compound	space group	method	Young's modulus [GPa]
Na4Sr10MnZnO24	P1	ML-r2SCAN+U	101
trigonal Hf₂Mg₂Mn₂PtRh	No. 156	ML-r2SCAN+rVV10	146
VPt8	I4/mmm	ML-DFT-r2SCAN	247
trigonal Hf₄Ag₁₁Bi₃Sb	No. 162	ML-DFT-PBEsol	66